Surrogate-model predictions for real and hypothetical materials (not first-principles results)

crystal  space group  theory  result
NiFeInCaO5  #62  ML-r²SCAN+U  bulk modulus 160 GPa
platinum ditelluride monolayer on a palladium ditelluride electrode  -  ML-r²SCAN+rVV10  unrelaxed work of separation 0.4 J/m²
platinum containing dissolved cobalt at 600 kelvin  -  ML-r2SCAN meta-GGA  free energy of segregation to grain boundaries 0.0 eV
Ca27Mg3Si3NiRu6  #59  ML-r2SCAN meta-GGA  shear modulus 17 GPa